Surrogate-model predictions

With ML-predicted r2SCAN+rVV10, we obtain for P-3m1 PtSe2(0001) on I4/mmm Ca4As2O(001) (remark: this method failed a lab check: work of separation) a work of separation (WoS) of 0.65 J/m^2.
Calculations on I-4 Ti3Ge(110) on P2/c ScTaO4(110) with ML-predicted r2SCAN+rVV10 (remark: this method failed a lab check: work of separation) yield a work of separation (WoS) of 1.77 J/m^2.
With ML-predicted r2SCAN+rVV10, we obtain for monoclinic LiTa3O8 (110) covered by hexagonal AlTi4N3 (0001) (remark: this method failed a lab check: work of separation) a work of separation (WoS) of 2.62 J/m^2.
With ML-predicted r2SCAN+rVV10, we obtain for cubic Ti3AlC (110) covered by cubic LaNi2 (110) a work of separation (WoS) of 3.83 J/m^2.
Calculations on orthorhombic YCuS2 (101) covered by cubic Nb (110) with ML-predicted r2SCAN+rVV10 (remark: this method failed a lab check: work of separation) yield a work of separation (WoS) of 2.23 J/m^2.
Calculations on orthorhombic PtGe (001) covered by TiSi2 (111) [Fddd] with ML-predicted r2SCAN+rVV10 yield a work of separation (WoS) of 2.24 J/m^2.
With ML-predicted r2SCAN+rVV10, we obtain for tetragonal NbRu (111) covered by cubic Ba3SnO (100) a work of separation (WoS) of 2.53 J/m^2.
Calculations on hexagonal YSi2 (10-11) covered by tetragonal Ni2B (101) with ML-predicted r2SCAN+rVV10 yield a work of separation (WoS) of 3.29 J/m^2.
With ML-predicted r2SCAN+rVV10, we obtain for cubic Ge (111) covered by cubic YRh2 (111) (remark: this method failed a lab check: work of separation) a work of separation (WoS) of 2.8 J/m^2.
With ML-predicted r2SCAN+rVV10, we obtain for cubic CaS (100) covered by rhombohedral Ba3P2O8 (0001) a work of separation (WoS) of 0.37 J/m^2.
With ML-predicted r2SCAN+rVV10, we obtain for orthorhombic GeS (001) covered by cubic Bi2Ir2O7 (110) (remark: this method failed a lab check: work of separation) a work of separation (WoS) of 1.09 J/m^2.
With ML-predicted r2SCAN+rVV10, we obtain for cubic Ag (100) covered by orthorhombic PdSi (111) a work of separation (WoS) of 2 J/m^2.
Calculations on orthorhombic Sb2Se3 (100) covered by cubic Fe3Si (110) with ML-predicted r2SCAN+rVV10 (remark: this method failed a lab check: work of separation) yield a work of separation (WoS) of 1.68 J/m^2.
With ML-predicted r2SCAN+rVV10, we obtain for R-3m NaHoS2(10-14) on P42/nmc ZrO2(001) a work of separation (WoS) of 0.73 J/m^2.
With ML-predicted r2SCAN+rVV10, we obtain for tetragonal NbGa3 (001) covered by orthorhombic YSi (001) a work of separation (WoS) of 2.23 J/m^2.
With ML-predicted r2SCAN+rVV10, we obtain for tetragonal Si3Ge (110) [diamond structure (100)] covered by orthorhombic BaTiO3 (100) a work of separation (WoS) of 1.89 J/m^2.